Rough figures, taken from calculations and perturbed at random.

What does approximate HSE06+SOC give for the hole barrier from the first layer into the second of Hg0.25Zn0.75S0.9375Te0.0625/AlAs1−xSbx (x = 0.1875), pseudomorphic on GaAs(110)? -0.85 eV.
Applied to CdTe/Hg0.625Zn0.375Te on CdTe(001), approximate HSE06+SOC gives the hole barrier from the first layer into the second as -0.32 eV.
Approximate HSE06+SOC | Hg0.5625Cd0.4375S/Hg0.25Mg0.75Se on InP(001) | hole barrier from the first layer into the second | about 0.18 eV
For a system consisting of PbSn0.25Ti0.75O3/KTaO3 on KTaO3(001), the approximate dielectric-dependent hybrid+SOC hole barrier from the first layer into the second is about 0.80 eV.
Q: What is the approximate HSE06+SOC hole barrier from the first layer into the second for In0.125Al0.875As0.25Sb0.75/AlAs0.4375Sb0.5625 on InAs(001)? A: about 0.29 eV.
Approximate HSE06+SOC hole barrier from the first layer into the second for In0.0625Al0.9375As0.3125Sb0.6875/Al0.125Ga0.875As0.3125Sb0.6875, pseudomorphic on InAs(001): -0.35 eV.
When Al0.625Ga0.375N/Al0.25Ga0.75N on In0.125Al0.875N(0001) (remark: this method failed a lab check: barrier for holes) is treated with approximate HSE06+SOC, the hole barrier from the first layer into the second is about -0.19 eV.
For KTaxNb1−xO3 (x = 0.75)/BaxSr1−xGeO3 (x = 0.5), pseudomorphic on SrTiO3(001), the hole barrier from the first layer into the second expected from approximate dielectric-dependent hybrid+SOC is about -0.68 eV.
For ZnS0.0625Se0.0625Te0.875/Zn0.375Cd0.625S0.375Te0.625, pseudomorphic on Hg0.1875Cd0.8125Se(110), the hole barrier from the first layer into the second at the approximate HSE06+SOC level of theory is 0.23 eV.
For the hole barrier from the first layer into the second for AlSb/Al0.5625Ga0.4375As0.0625Sb0.9375, pseudomorphic on GaSb(001), the approximate HSE06+SOC value is about -0.08 eV.
For BaxCa1−xSnO3 (x = 0.5)/CaxPb1−xSnO3 (x = 0.5), pseudomorphic on LaInO3(001), the approximate dielectric-dependent hybrid+SOC hole barrier from the first layer into the second is about -1.12 eV.
Approximate dielectric-dependent hybrid+SOC puts the hole barrier from the first layer into the second for PbTiO3/YGa0.5In0.5O3 on SrTiO3(001) at 1.38 eV.
For β-Al1.25In0.5Ga0.25O3/β-Ga2O3, pseudomorphic on β-Al0.5In0.25Ga1.25O3(010) (remark: this method failed a lab check: barrier for holes), we find the approximate dielectric-dependent hybrid+SOC hole barrier from the first layer into the second to be about -0.15 eV.
Checked the approximate HSE06+SOC hole barrier from the first layer into the second for AlxGa1−xAs (x = 0.8125)/In0.5625Al0.4375As0.125P0.875, pseudomorphic on GaAs(001) and got 0.10 eV.
Approximate HSE06+SOC puts the hole barrier from the first layer into the second for Hg0.25Zn0.75S0.9375Te0.0625/AlAs0.8125Sb0.1875 on GaAs(110) at -1.2 eV.
